Estimates for ideal, clean interfaces

1. Cmcm FeAl6(100) on F-43m TbNiSb(110): estimated r2SCAN+rVV10 (remark: this method failed a lab check: work of separation) work of separation W_sep 2.15 J m⁻²
2. calcite-structured CaCO3(10−14) with a Ce(111) overlayer: estimated r2SCAN+rVV10 (remark: this method failed a lab check: a work of adhesion's change between two substrates) work of separation W_sep 0.93 J m⁻²
3. tetragonal Gd2BiO2(101) covered by cubic TmTl(111): estimated r2SCAN+rVV10 work of separation W_sep 1.86 J m⁻²
4. orthorhombic ScAlN2(010) [wurtzite (10-10)] covered by cubic ScRh3(100): estimated r2SCAN+rVV10 (remark: this method failed a lab check: work of separation) work of separation W_sep 2.77 J m⁻²
5. orthorhombic PtO2(010) covered by cubic RuAl(100): estimated r2SCAN+rVV10 (remark: this method failed a lab check: work of separation) work of separation W_sep 4.14 J m⁻²
6. cubic Li(110) covered by hexagonal Tb(0001): estimated r2SCAN+rVV10 work of separation W_sep 1.46 J m⁻²
7. cubic ZnTe(100) covered by tetragonal AgAlSe2(101): estimated r2SCAN+rVV10 work of separation W_sep 0.58 J m⁻²
8. monoclinic BiScO3(010) covered by cubic Li2S(110): estimated r2SCAN+rVV10 work of separation W_sep 1.1 J m⁻²
9. hexagonal Mo2GaC(10-12) covered by hexagonal NbSe2(0001): estimated r2SCAN+rVV10 work of separation W_sep 1.56 J m⁻²
10. cubic Ta(100) covered by monoclinic CuAl(10-1): estimated r2SCAN+rVV10 work of separation W_sep 3.9 J m⁻²
11. monoclinic ScNbO4(110) covered by orthorhombic K2S3(100): estimated r2SCAN+rVV10 work of separation W_sep 0.57 J m⁻²
12. tetragonal AgInTe2(110) covered by cubic Nb3Pt(110): estimated r2SCAN+rVV10 (remark: this method failed a lab check: work of separation) work of separation W_sep 2.42 J m⁻²
13. monoclinic Pd7Se2(10-1) covered by hexagonal Ta2GaC(0001): estimated r2SCAN+rVV10 work of separation W_sep 4.66 J m⁻²
14. cubic PtIn2(111) covered by cubic Cs(111): estimated r2SCAN+rVV10 work of separation W_sep 0.8 J m⁻²
15. rhombohedral Fe2O3(10-11) covered by monoclinic InTaO4(010): estimated r2SCAN+rVV10 work of separation W_sep 1.52 J m⁻²
16. tetragonal Ca4As2O(001) covered by cubic HoTe(100): estimated r2SCAN+rVV10 (remark: this method failed a lab check: work of separation) work of separation W_sep 0.59 J m⁻²